Surrogate-model predictions

estimated HSE06 hybrid DFT run on baddeleyite-type hafnium oxide, defect pair of a copper interstitial defect and a potassium interstitial defect (Cu_i–K_i) finished: pair binding energy (neutral pair from neutral constituents, isolated defects minus complex) = 1.47 eV
ML-HSE06 hybrid DFT run on 4H-silicon carbide (P63mc, no. 186), defect pair of a germanium atom occupying a carbon lattice site and a fluorine interstitial defect (Ge_C–F_i) finished: pair binding energy (neutral pair from neutral constituents, isolated defects minus complex) = 1.3 eV
estimated HSE06 hybrid DFT run on α-alumina, defect pair of a zirconium atom occupying an aluminum lattice site and a chlorine interstitial defect (Zr_Al–Cl_i) finished: pair binding energy ((Zr_Al-Cl_i)[-2] formed from Zr_Al[-1] + Cl_i[-1], isolated defects minus complex) = 0.87 eV